Neither calculated nor measured, every value below is a machine-learned model's estimate of what the named method would find. Some random noise has been added.

In surrogate DFT (r2SCAN), the interfacial dopant segregation energy associated with bismuth on the Ge sublattice where Ni<sub>2</sub>Ge meets Ge(110) (remark: an idealized interface) is -1.42 eV.
Question: For a substitutional beryllium atom placed at the Ni<sub>2</sub>B-on-Si(100) interface (remark: an idealized interface), what is the segregation energy (best interface site versus semiconductor bulk, negative values favour pile-up) in surrogate DFT (r2SCAN)? Answer: about -1.45 eV.
The short answer is that the surrogate DFT (r2SCAN) interfacial segregation energy for an extra manganese atom between lattice sites at an interface site in the a-Y<sub>0.8</sub>Al<sub>0.2</sub>O<sub>1.5</sub>/Si(100) stack (remark: an idealized interface; a learned potential made the glass) is about 0.0 eV.
With the surrogate DFT (r2SCAN) functional, the segregation energy (negative when the best interface site is more stable than a site inside the semiconductor) for the selenium-on-Si substitution in the interfacial region of V<sub>3</sub>B<sub>2</sub>/Si(100) (remark: an idealized interface) works out to -2.2 eV.
If surrogate DFT (r2SCAN) is used for the nitrogen interstitial at an interface site in the RhO<sub>2</sub> (relaxed from COD 1538934)/SiGe(100) stack (remark: an idealized interface), the resulting segregation energy (dopant energy at the best interface site minus that inside the semiconductor) is -2.57 eV.
This section concerns the Al/Si(100) interface with zinc at a site normally held by Si (remark: an idealized interface), whose interfacial segregation energy (energy at the preferred interface site, taking the semiconductor interior as zero) in surrogate DFT (r2SCAN) is about -1.1 eV.
For the interfacial segregation energy of one chromium atom in an interstitial position at the buried interface of TiIr-covered Si(100) (remark: an idealized interface), surrogate DFT (r2SCAN) yields -2.08 eV.
The entry for an extra palladium atom between lattice sites at the buried interface of V<sub>3</sub>Si-covered Si(110) (remark: an idealized interface) records the surrogate DFT (r2SCAN) minimum segregation energy (interface minus semiconductor interior, at the most favourable site) as about -1.9 eV.
Method: surrogate DFT (r2SCAN); property: segregation energy per dopant atom; structure: Re on Si(110) with interstitial hafnium at the interface (remark: an idealized interface); value: -2.84 eV.
We report the surrogate DFT (r2SCAN) interfacial segregation energy (energy at the preferred interface site, taking the semiconductor interior as zero) for palladium at an interstitial site at the a-Al<sub>0.9</sub>Mg<sub>0.1</sub>O<sub>1.45</sub>/SiGe(100) interface (remark: an idealized interface; a learned potential made the glass) as about -0.4 eV.
The entry for magnesium occupying one Si site sitting between the ZrAg film and the Si(100) surface (remark: an idealized interface) records the surrogate DFT (r2SCAN) best-site segregation energy (interface minus semiconductor interior) as -3.6 eV.
The bulk-to-interface segregation energy that surrogate DFT (r2SCAN) assigns to phosphorus on the Si sublattice sitting between the PtSn<sub>4</sub> (relaxed from COD 1522862) film and the SiGe(100) surface (remark: an idealized interface) is about -1.2 eV.
Density functional theory with surrogate DFT (r2SCAN) puts the interfacial segregation energy for an interstitial molybdenum atom at the interface between WSi<sub>2</sub> and Si(100) (remark: an idealized interface) at about -2.6 eV.
Checked the surrogate DFT (r2SCAN) interface segregation energy (referenced to the dopant inside the semiconductor, negative if the best interface site attracts it) for the platinum interstitial at the Si(100) face beneath a layer of Pt<sub>3</sub>Pb (remark: an idealized interface) and got about -1.54 eV.
The surrogate DFT (r2SCAN) number for the segregation energy (dopant energy at the best interface site minus that inside the semiconductor) of a single niobium interstitial where Ni<sub>2</sub>Ge meets Ge(110) (remark: an idealized interface) is -3.1 eV.
We consider the germanium-on-Si substitution at the interface that Si(100) forms with Hf<sub>3</sub>Si<sub>2</sub> (U3Si2 type) (remark: an idealized interface), for which the surrogate DFT (r2SCAN) segregation energy per dopant atom is 0.0 eV.
Method: surrogate DFT (r2SCAN); property: segregation energy (minimum dopant energy over interface sites minus its energy within the semiconductor); structure: a substitutional germanium atom at the buried interface of LaCu<sub>2</sub>-covered Si(111) (remark: an idealized interface); value: -0.3 eV.
For reference, the surrogate DFT (r2SCAN) segregation energy per dopant atom for a single zinc interstitial at an interface site in the Hf<sub>5</sub>Ge<sub>3</sub>/Si(110) stack (remark: an idealized interface) is -2.6 eV.
